Estimates for ideal, clean interfaces

PtSe₂ (0001) on Se (101̄0); estimated r2SCAN+rVV10 (remark: this method failed a lab check: work of separation); work of separation (WoS) 0.3 J/m^2
Sr (001)/δ-MoN-type MoN (0001); estimated r2SCAN+rVV10 (remark: this method has passed no lab check, and failed one on pairs that react); interfacial cleavage energy 2.5 J/m^2
AgGaTe₂ (110) on As₂Se₃ (010); estimated r2SCAN+rVV10; work of separation (WoS) 0.3 J/m^2
V₃Si (110) on trigonal SiO₂ (011̄1); estimated r2SCAN+rVV10 (remark: this method failed a lab check: work of separation); work of separation (WoS) 2.8 J/m^2
Nb₃S₄ (112̄0) on HfC (100); estimated r2SCAN+rVV10; work of separation (WoS) 1.2 J/m^2
YZn (111) on Ni₃B (010); estimated r2SCAN+rVV10; work of separation (WoS) 4.3 J/m^2
CuS₂ (100) on AgAlS₂ (101); estimated r2SCAN+rVV10 (remark: this method failed a lab check: work of separation); work of separation (WoS) 0.4 J/m^2
TaC (100) on HfRu (110); estimated r2SCAN+rVV10; work of separation (WoS) 3.4 J/m^2
Ti (0001) on ZrMo₂O₈ (201̄); estimated r2SCAN+rVV10 (remark: this method failed a lab check: work of separation); work of separation (WoS) 4.9 J/m^2
Pd (111) on Te₂SO₇ (110); estimated r2SCAN+rVV10 (remark: this method failed a lab check: work of separation); work of separation (WoS) 1 J/m^2
Nb₂Se (001) on Pt (100); estimated r2SCAN+rVV10; work of separation (WoS) 2.8 J/m^2
Sc₃InN (111) on YMg (110); estimated r2SCAN+rVV10; work of separation (WoS) 2.7 J/m^2
Ti₂N (110) on La₂SiO₅ (100); estimated r2SCAN+rVV10 (remark: this method failed a lab check: work of separation); work of separation (WoS) 1.4 J/m^2
Pt₂Te₃ (0001) on NiGe (101); estimated r2SCAN+rVV10; work of separation (WoS) 1.3 J/m^2
Ti₂AlC (0001) on Nb (110); estimated r2SCAN+rVV10; work of separation (WoS) 4.5 J/m^2
Nb₃Te (111) on AcH₂ (111); estimated r2SCAN+rVV10; work of separation (WoS) 2.3 J/m^2
PtIn₂ (111) on Ag (111); estimated r2SCAN+rVV10; work of separation (WoS) 1.6 J/m^2
Pm-3m ThTe(110) on Fm-3m CaO(100); estimated r2SCAN+rVV10 (remark: this method failed a lab check: work of separation); work of separation (WoS) 0.7 J/m^2
R3m InSe(0001) on P63/mmc BaAgP(0001); estimated r2SCAN+rVV10; work of separation (WoS) 0.5 J/m^2
NiB (010) on Ti₃Al (101̄0); estimated r2SCAN+rVV10; work of separation (WoS) 3.9 J/m^2
Ti₂AlN (0001) on OsP₂ (010); estimated r2SCAN+rVV10 (remark: this method failed a lab check: work of separation); work of separation (WoS) 5.6 J/m^2
MgAg (111) on rhombohedral MoS₂ (0001); estimated r2SCAN+rVV10 (remark: this method failed a lab check: work of separation); work of separation (WoS) 0.9 J/m^2
PdS (110) on TiS₃ (101̄); estimated r2SCAN+rVV10; work of separation (WoS) 0.6 J/m^2
Ba₃SiO₅ (112) on Lu₂Sn₂O₇ (110); estimated r2SCAN+rVV10; work of separation (WoS) 1.2 J/m^2
HoTl (100) on hexagonal La (0001); estimated r2SCAN+rVV10; work of separation (WoS) 2.2 J/m^2
Cu (111) on TiSi₂ (010) (Cmcm); estimated r2SCAN+rVV10; work of separation (WoS) 3.2 J/m^2
CrO₂ (101) on CaPtF₆ (011̄2); estimated r2SCAN+rVV10 (remark: this method failed a lab check: work of separation); work of separation (WoS) 1 J/m^2
ScGe (001) on ZrSi₂ (001); estimated r2SCAN+rVV10; work of separation (WoS) 2 J/m^2
La(111) on Ta-ended Ta2N(10−11) (ε-Fe2N structure); estimated r2SCAN+rVV10 (remark: this method has passed no lab check, and failed one on pairs that react); interfacial cleavage energy 3.3 J/m^2
LaH₂ (111) on AlP (110); estimated r2SCAN+rVV10 (remark: this method failed a lab check: work of separation); work of separation (WoS) 1.3 J/m^2
Cmcm ScGe(111) on Ibam Na3AgO2(001); estimated r2SCAN+rVV10 (remark: this method failed a lab check: work of separation); work of separation (WoS) 0.7 J/m^2
Cs₂TeCl₆ (110) on Na₃OCl (110); estimated r2SCAN+rVV10; work of separation (WoS) 0.2 J/m^2